Estimated by a model fitted to DFT

We ran ML-HSE06 hybrid DFT on Se on Si's site next to a vacancy of Si in 4H-SiC [P63mc] and found that its binding energy for Se_Si^{••} + V_Si′ -> (Se_Si-V_Si)^{•} (energy released on pairing) is 1.67 eV.